Calculated results with some random noise added

crystal & symmetry & case & theory & remark & result \\
\hline
C & Fd-3m & Si_C-H_i complex & approximate HSE06 & - & binding energy (positive if they attract) (Si_C(0) + H_i(-1) → Si_C–H_i(-1)) 0.16 eV \\
4H-SiC & - & H_i-O_i pair & approximate HSE06 & - & complex binding energy with E_F at mid-gap 2 eV \\
wurtzite AlN & P63mc & vacancy left by a missing N atom with substitutional Si on the Al site as its nearest neighbour & approximate HSE06 & - & energy lowering upon pairing, Si_Al(-1) + v_N(-2) → Si_Al–v_N(-3) 2.19 eV \\
α-Al2O3 & - & 1NN complex of Ge substituting for Al with a single Zr atom replacing Al & approximate HSE06 & some electrons of Ge_Al–Zr_Al(-4) may be the host's own; Ge_Al–Zr_Al(-4) may not be converged; the host may rearrange around Ge_Al–Zr_Al(-4); some electrons of Ge_Al(-3) may be the host's own & binding energy (positive if they attract) (Ge_Al(-3) + Zr_Al(-1) → Ge_Al–Zr_Al(-4)) 0.75 eV \\
InGaZnO4 & P2/m & Si substituting for Ga adjacent to Ga occupying one Zn site, an ordered alloy & approximate HSE06 & - & binding energy evaluated at mid-gap -0.26 eV \\
zinc-blende GaP & - & Zn on Ga's site next to a vacancy of P & approximate HSE06 & v_P can rearrange into a lower defect & binding energy associated with Zn_Ga(-1) + v_P(+1) → Zn_Ga–v_P(0) 0.4 eV \\
litharge-type SnO & - & F on O's site next to In on Sn's site & approximate HSE06 & - & energy gain upon F_O(+1) + In_Sn(-1) → F_O–In_Sn(0) 0.24 eV \\
rock-salt MgO & - & Ti replacing a Mg atom beside B in place of one Mg atom & approximate HSE06 & B_Mg–Ti_Mg can rearrange into a lower defect & binding energy (positive if they attract) (between neutral defects) 0.3 eV \\
cubic Y2O3 & Ia-3 & nearest-neighbor pair of a missing O atom and N at an O site & approximate HSE06 & - & defect-pair binding energy for N_O(-1) + v_O(+1) → N_O–v_O(0) 0.61 eV \\
ferroelectric orthorhombic HfO2 & - & nearest-neighbour pair of N substituting for O and a single Ti atom replacing Hf & approximate HSE06 & - & fixed-charge binding energy for N_O(-1) + Ti_Hf(0) → N_O–Ti_Hf(-1) 0.2 eV \\
HfZrO4 & Pc & C_O-F_O pair, an ordered alloy & approximate HSE06 & - & energy gain upon C_O(-2) + F_O(-1) → C_O–F_O(-3) 0.32 eV \\
c-BN & - & Mg_B-H_i complex & approximate HSE06 & - & E_B (neutral) 5.36 eV \\
CuAu-I ordered InGaAs2 & P-4m2 & 1NN complex of interstitial H with S on the As sublattice, an ordered alloy & approximate HSE06 & - & binding energy of the neutral pair 0.82 eV \\
zinc-blende GaAs & - & first-neighbour pair formed by Cu on the Ga sublattice and substitutional Ga on the As site & approximate HSE06 & Cu_Ga–Ga_As can rearrange into a lower defect & binding energy (positive if they attract) (Cu_Ga(-1) + Ga_As(0) → Cu_Ga–Ga_As(-1)) 1.32 eV \\
monoclinic ZrO2 & - & Ge_Zr-V_O complex & approximate HSE06 & - & association energy for Ge_Zr(-2) + v_O(0) → Ge_Zr–v_O(-2) 1.25 eV \\
hexagonal GaN & - & carbon replacing a nitrogen atom beside a boron atom occupying a gallium site & approximate HSE06 & - & binding energy (positive if they attract) (Fermi level at mid-gap) 0.21 eV \\